Machine-learning estimates for materials that may not exist.

| Formula | Space group | Theory | Remark | Result |
|---|---|---|---|---|
| ZnO (0001) covered by MgPd | - | ML-r2SCAN with HSE06 band edges | this method failed a lab check | barrier height ΦBn -0.30 eV |
| Au2Li4S5Tl4 | I-4m2 | ML-r2SCANh | - | E_f -0.78 eV atom⁻¹ |
| AgPdPtSb | F-43m | ML-r²SCAN | - | ωp 6.31 eV |
| SrSb2O6 (11-20)/BeO (11-20) interface | - | ML-r2SCAN+rVV10 | this method failed a lab check | interface separation energy 1.25 J m-2 |